Machine-learning estimates, not calculations

α-Al2O3 in R-3c, O monovacancy adjacent to one Be atom in place of a host Al atom by ML-predicted HSE06 (remark: shallow levels aren't counted) => transition level below conduction band (+1/0) 3.73 eV
hexagonal La2O3, first-neighbour pair formed by Hf at a site normally held by La and substitutional Fe on the La site by estimated HSE06 (remark: shallow levels aren't counted) => +3/+2 thermodynamic level below the CBM 5.03 eV
cubic Y2O3, In_Y-Sn_Y pair by surrogate HSE06 (remark: shallow levels aren't counted) => energy of the -1/-2 transition below the conduction band bottom 0.36 eV
β-Ga2O3, nearest-neighbor pair of a N atom at an interstitial site and Zn in place of one Ga atom by estimated HSE06 (remark: shallow levels aren't counted) => transition level below conduction band (+2/+1) 3.68 eV
wurtzite GaN in P63mc, Fe at an interstitial site adjacent to the B_Ga substitutional defect by surrogate HSE06 (remark: shallow levels aren't counted) => E_C − ε(+1/0) 0.48 eV
4H-SiC, hydrogen on the carbon site paired with phosphorus at a carbon site by surrogate HSE06 (remark: shallow levels aren't counted) => charge transition level (+1/0) below the conduction band minimum 2.37 eV
zinc-blende SiGe in F-43m, V_Si-Li_i complex, an ordered alloy by estimated HSE06 (remark: shallow levels aren't counted) => energy of the 0/-1 transition below the conduction band bottom 0.72 eV
zinc-blende GaAs in F-43m, Nb_Ga-Si_As pair by ML-HSE06 (remark: shallow levels aren't counted) => E_C − ε(+1/0) 0.55 eV
tungstenite (WS2) in P63/mmc, As on the S sublattice next to the Ge-on-W substitution by ML-predicted HSE06 (remark: shallow levels aren't counted) => distance of the -1/-2 level below the conduction band 0.66 eV
rutile GeO2, extra, interstitial Na atom beside substitutional B on the Ge sublattice by surrogate HSE06 (remark: shallow levels aren't counted) => +1/0 thermodynamic level below the CBM 3.44 eV
low quartz (SiO2), complex of an As_Si substitution and interstitial K by estimated HSE06 (remark: shallow levels aren't counted) => ε(+1/0) measured down from the conduction band edge 4.76 eV
wurtzite AlN, Ag at a site normally held by Al in the first coordination shell of the Sn-on-Al substitution by ML-estimated HSE06 (remark: shallow levels aren't counted) => energy of the +1/0 transition below the conduction band bottom 4.87 eV